Machine-learning estimates, not calculations

Calculations on O$_{\mathrm{i}}$–B$_{\mathrm{Al}}$ in wurtzite aluminium nitride in P6$_{3}$mc, #186 with ML-predicted HSE06 yield a complex binding energy (positive if bound) for B$_{\mathrm{Al}}^{1+}$ + O$_{\mathrm{i}}^{0}$ ⇌ (B$_{\mathrm{Al}}$–O$_{\mathrm{i}}$)$^{1+}$ of 1.22 eV.

With surrogate HSE06, we obtain for Al on Zr's site next to I on O's site in HfZrO4 in Pc (an ordered alloy) a complex binding energy (positive if bound) for E$_{F}$ at the CBM of 0.97 eV.

Calculations on H$_{\mathrm{i}}$–I$_{\mathrm{Si}}$ in diamond cubic elemental silicon with estimated HSE06 (remark: shallow levels aren't counted) yield a double donor level (2+/1+) above E$_{v}$ of 0.51 eV.

With estimated HSE06, we obtain for a vacancy of Ga next to interstitial N in zinc-blende GaSb in F-43m a complex binding energy (positive if bound) for Vac$_{\mathrm{Ga}}^{2-}$ + N$_{\mathrm{i}}^{1+}$ ⇌ (Vac$_{\mathrm{Ga}}$–N$_{\mathrm{i}}$)$^{1-}$ of 1.2 eV.

With ML-predicted HSE06, we obtain for C$_{\mathrm{i}}$ migration in In$_{2}$O$_{3}$ (diindium trioxide) in Ia$\bar{3}$, #206 (bixbyite, q = +4) a migration barrier of 1.71 eV.

Calculations on Ta$_{\mathrm{i}}$ migration in Ge (germanium) in Fd$\bar{3}$m, #227 (diamond-cubic, q = 0) with surrogate r2SCAN yield a migration barrier of 1.79 eV.

With ML-estimated HSE06, we obtain for Sr$_{\mathrm{Ga}}$–Na$_{\mathrm{Ga}}$ in monoclinic gallium sesquioxide a complex binding energy (positive if bound) for Na$_{\mathrm{Ga}}^{1-}$ + Sr$_{\mathrm{Ga}}^{1-}$ ⇌ (Na$_{\mathrm{Ga}}$–Sr$_{\mathrm{Ga}}$)$^{2-}$ of 0.11 eV.

Calculations on Si$_{\mathrm{In}}$–Cu$_{\mathrm{In}}$ in zinc-blende indium monophosphide in F$\bar{4}$3m, #216 with estimated HSE06 yield a complex binding energy (positive if bound) for neutral pair from neutral constituents of 1.52 eV.